Neural-network predictions for real and hypothetical materials (not first-principles results):

[ML-r²SCAN+rVV10] amorphous Ge34Sn7Se35Te24 (remark: a learned potential made the glass): elastic modulus = 23.6 GPa